Predictions of a model fitted to DFT for real and hypothetical materials.

glassy La-Si-Y-O-N (cation ratio La:Si:Y = 53:32:15, N/(N+O) = 0.72); ML-DFT-r2SCAN (remark: a learned potential made the glass); static k value: 23
glassy LaZrSiOx (La:Zr:Si = 69:17:14); ML-DFT-r2SCAN (remark: a learned potential made the glass); static k value: 23